Estimated by a model fitted to DFT

ML-estimated r2SCAN+rVV10 predicts that the Nb₂GaC(0001)/Ac₂O₃(0001) interface (remark: this method failed a lab check: work of separation) has a work of separation of 1.61 J/m².

ML-estimated r2SCAN+rVV10 predicts that the Ni₃Sn₄(001)/VN(100) interface has a work of separation of 1.6 J/m².

ML-estimated r2SCAN+rVV10 predicts that I4/mmm Pt2Si(101) on Pm-3m ErMg(111) has a work of separation of 3.58 J/m².

ML-estimated r2SCAN+rVV10 gives the Fe(111)/Mo₃Ge(100) interface a work of separation of 4.63 J/m².

ML-estimated r2SCAN+rVV10 predicts that the Fe₄N(100)/CrB(111) interface has a work of separation of 5.02 J/m².

ML-estimated r2SCAN+rVV10 predicts that Fm-3m La(110) on Fm-3m Au(111) has a work of separation of 3.36 J/m².

ML-estimated r2SCAN+rVV10 predicts that Pm-3m VTc(100) on P3221 SiO2(10-11) (remark: this method failed a lab check: work of separation) has a work of separation of 2.99 J/m².

ML-estimated r2SCAN+rVV10 predicts that P6/mmm ThNi2(10-10) on Pm-3m SmRh(111) has a work of separation of 3.85 J/m².

ML-estimated r2SCAN+rVV10 predicts that Pnma NiGe(001) on Pm-3m Cu3Au(100) has a work of separation of 2.92 J/m².

ML-estimated r2SCAN+rVV10 predicts that the Cu₃NbSe₄(110)/KTaO₃(110) interface has a work of separation of 0.91 J/m².

ML-estimated r2SCAN+rVV10 predicts that Im-3m V(100) on P63/mmc InSe(0001) (remark: this method failed a lab check: work of separation) has a work of separation of 1.94 J/m².

ML-estimated r2SCAN+rVV10 gives I41/amd Sn(100) on Pnma Sb2S3(100) (remark: this method failed a lab check: work of separation) a work of separation of 0.35 J/m².

ML-estimated r2SCAN+rVV10 gives the Ru₇B₃(0001)/SrZn₂As₂(0001) interface (remark: this method failed a lab check: work of separation) a work of separation of 2.87 J/m².

ML-estimated r2SCAN+rVV10 predicts that F-43m LiAlSi(110) on I-42d CuInSe2(110) has a work of separation of 1.57 J/m².

ML-estimated r2SCAN+rVV10 predicts that the ScPt(110)/BaMg₂Sb₂(101̄1) interface (remark: this method failed a lab check: work of separation) has a work of separation of 1.3 J/m².

ML-estimated r2SCAN+rVV10 gives Pnma NdScO3(001) on P213 ZrOS(110) a work of separation of 2 J/m².

ML-estimated r2SCAN+rVV10 predicts that the Au(111)/CaH₂(011) interface (remark: this method failed a lab check: work of separation) has a work of separation of 1.2 J/m².

ML-estimated r2SCAN+rVV10 gives the Zr₉S₂(001)/MoP(101̄0) interface a work of separation of 3.92 J/m².

ML-estimated r2SCAN+rVV10 predicts that the HfMo₂(111)/Al(111) interface has a work of separation of 4.19 J/m².

ML-estimated r2SCAN+rVV10 predicts that the Ir₄Si₅(001)/YbSi₂(101̄1) interface has a work of separation of 2.27 J/m².

ML-estimated r2SCAN+rVV10 gives the AgScO₂(0001)/Cu₂ZnSnS₄(100) interface a work of separation of 1.11 J/m².

ML-estimated r2SCAN+rVV10 predicts that Pm-3n Cr3Si(110) on I41/amd Sn(100) has a work of separation of 3.28 J/m².

ML-estimated r2SCAN+rVV10 predicts that the TaS₂(0001)/Pa(110) interface has a work of separation of 2.86 J/m².

ML-estimated r2SCAN+rVV10 gives the Zr₃GeO₈(101)/ferroelectric orthorhombic HfO₂(210) interface a work of separation of 3.39 J/m².

ML-estimated r2SCAN+rVV10 predicts that the PbBr₂(001)/K₂Pt(111) interface has a work of separation of 0.58 J/m².

ML-estimated r2SCAN+rVV10 gives the Ca₂SiO₄(010)/BiGaO₃(001) interface a work of separation of 1.25 J/m².

ML-estimated r2SCAN+rVV10 predicts that P63/mmc Ru2B3(10-12) on Pmmn RuB2(001) has a work of separation of 4.92 J/m².

ML-estimated r2SCAN+rVV10 gives Pm-3m NdZn(110) on P63/mmc Ti2AlN(0001) a work of separation of 3.03 J/m².

ML-estimated r2SCAN+rVV10 gives P4/mmm MnPt(110) on Fm-3m Ir(111) a work of separation of 4.56 J/m².

ML-estimated r2SCAN+rVV10 predicts that the TiAl₃(101)/TiO₂(100) (P4₂/mnm) interface (remark: this method failed a lab check: work of separation) has a work of separation of 2.39 J/m².

ML-estimated r2SCAN+rVV10 predicts that the TiC(100)/Mo₃Al₂C(100) interface has a work of separation of 3.44 J/m².

ML-estimated r2SCAN+rVV10 predicts that Pm-3m YB6(111) on Pm-3m HoHg(111) has a work of separation of 2.06 J/m².